Estimated by a model fitted to DFT

formula  functional  remark  result
hexagonal beryllium(10-10) with a cubic zirconium nitride (100) overlayer  surrogate r2SCAN+rVV10  -  work of separation (WoS) 2.14 J m⁻²
cubic potassium hexachloroplatinate (111) with an orthorhombic platinum monogermanide (011) overlayer  surrogate r2SCAN+rVV10  this method failed a lab check: work of separation  work of separation (WoS) 0.53 J m⁻²
cubic lanthanum antimonide (100) with a hexagonal neodymium(0001) overlayer  surrogate r2SCAN+rVV10  -  work of separation (WoS) 1.51 J m⁻²
cubic Co2FeGa(111) with a hexagonal niobium diboride (0001) overlayer  surrogate r2SCAN+rVV10  -  work of separation (WoS) 5.3 J m⁻²
rhombohedral bismuth(01-15) with a cubic FeNi3(100) overlayer  surrogate r2SCAN+rVV10  -  work of separation (WoS) 2.17 J m⁻²
hexagonal Nb2AlC(0001) with a cubic lanthanum monotelluride (100) overlayer  surrogate r2SCAN+rVV10  -  work of separation (WoS) 2.09 J m⁻²
Pm-3m HoTl(110) on P63mc ZnO(11-20)  surrogate r2SCAN+rVV10  this method failed a lab check: work of separation  work of separation (WoS) 2.23 J m⁻²
cubic rhodium(100) with an orthorhombic Pd3B(110) overlayer  surrogate r2SCAN+rVV10  -  work of separation (WoS) 4.28 J m⁻²
R-3m CuCrO2(1-102) on Pa-3 PtP2(100)  surrogate r2SCAN+rVV10  -  work of separation (WoS) 1.28 J m⁻²
I4/mmm MoSi2(001) on Fm-3m BaF2(110)  surrogate r2SCAN+rVV10  this method failed a lab check: work of separation  work of separation (WoS) 0.7 J m⁻²
tetragonal TiAlN2(001) [rock salt (100)] with a tetragonal pentavanadium trisilicide (100) overlayer  surrogate r2SCAN+rVV10  -  work of separation (WoS) 3.43 J m⁻²
monoclinic InGa3N4(010) [wurtzite (11-20)] with a rhombohedral B13C2(01-12) overlayer  surrogate r2SCAN+rVV10  this method failed a lab check: work of separation  work of separation (WoS) 3.62 J m⁻²
cubic aluminum antimonide (110) with a cubic TbNiSb(110) overlayer  surrogate r2SCAN+rVV10  -  work of separation (WoS) 1.75 J m⁻²
rhombohedral trinickel diselenide (01-12) with a tetragonal pentamolybdenum trisilicide (110) overlayer  surrogate r2SCAN+rVV10  -  work of separation (WoS) 2.94 J m⁻²
hexagonal Mo2GaC(0001) with a cubic ZrW2(111) overlayer  surrogate r2SCAN+rVV10  -  work of separation (WoS) 6.65 J m⁻²
P-3m1 ZrS2(0001) on Fd-3m C(110)  surrogate r2SCAN+rVV10  -  work of separation (WoS) 0.32 J m⁻²
Pmmn Cu3Sn(001) on Im-3m Li(100)  surrogate r2SCAN+rVV10  -  work of separation (WoS) 1.81 J m⁻²
cubic cesium hexachloroplumbate(IV) (100) with a tetragonal Nb5Te4(110) overlayer  surrogate r2SCAN+rVV10  this method failed a lab check: work of separation  work of separation (WoS) 0.36 J m⁻²
Cmcm Pd3Te2(021) on P63/mmc AuSn(10-10)  surrogate r2SCAN+rVV10  -  work of separation (WoS) 1.66 J m⁻²
trigonal CaZn2As2(0001) with a cubic germanium telluride (111) overlayer  surrogate r2SCAN+rVV10  -  work of separation (WoS) 0.61 J m⁻²
tetragonal pentamolybdenum trisilicide (100) with a cubic trivanadium silicide (110) overlayer  surrogate r2SCAN+rVV10  -  work of separation (WoS) 5.46 J m⁻²
cubic zinc sulfide (100) with an orthorhombic HfGeTe4(010) overlayer  surrogate r2SCAN+rVV10  -  work of separation (WoS) 0.26 J m⁻²
lanthanum(001) coating on Sr-terminated strontium hafnate (101) (orthorhombic perovskite structure)  surrogate r2SCAN+rVV10  this method failed a lab check: a work of adhesion's change between two substrates  interfacial cleavage energy 1.14 J m⁻²
chromium(110) coating on tantalum(V) nitride (011) (pseudobrookite structure)  surrogate r2SCAN+rVV10  this method failed its lab check  interfacial cleavage energy 2.5 J m⁻²